Right, the ML-estimated thermal conductivity λ of Li0.92K0.08Br is 1.54 W/mK.
We study Ag0.3K0.7ScHfS4, whose ML-estimated heat conductivity is 2.33 W/m·K.
The room-temperature ML-estimated thermal conductivity for LiCo0.56Ge1.44O4 (Fd-3m, No. 227) is approximately 3.56 W/(m K).
The ML-estimated thermal conductivity of Co2Si3 is usually quoted as 48.0 W/(m K).